Estimates, from a fitted model

ML-estimated average atomic volume [Å³ per atom]
Fe1 O1 S1 Sr1 = 18.8
H2 Mo1 O5 Sr1 = 12.5
BaSb2SeO8 = 15.3
Br2 Co6 O12 S3 = 14.0
H5PdI4CrO3F3 = 18.0
Au1 K3 Sn2 = 36
TeH7C12 = 11.6
K4 O12 Si5 (C2/c) = 15.2